Surrogate-model predictions

At the ML-estimated r²SCAN+rVV10 level, orthorhombic PdSi (011)/orthorhombic Ag2BaSnS4 (010) (remark: this method failed a lab check: work of separation) shows a work of separation (WoS) of 1.04 J m⁻².
At the ML-estimated r²SCAN+rVV10 level, hexagonal LaCu2 (10-10)/tetragonal TiAl (101) shows a work of separation (WoS) of 2.85 J m⁻².